Rough figures, taken from calculations and perturbed at random

| Formula | Space group | Case | Theory | Remark | Result |
|---|---|---|---|---|---|
| monoclinic HfO2 | P21/c | Ta on Hf's site next to Zr on Hf's site | approximate HSE06 | - | Eb for (Ta_Hf-Zr_Hf) (q = +1) from Ta_Hf (q = +1) + Zr_Hf (q = 0) (isolated defects minus complex) 0.15 eV |
| hexagonal GaN | - | As_N-Be_Ga pair | approximate HSE06 | As_N–Be_Ga can rearrange into a lower defect | Eb for (As_N-Be_Ga) (q = -1) from As_N (q = 0) + Be_Ga (q = -1) (isolated defects minus complex) 0.97 eV |